Machine-learning estimates, not calculations

cubic YPd3(100) on a tetragonal molybdenum disilicide (001) substrate; ML-estimated r²SCAN+rVV10; work of separation 4.09 J/m2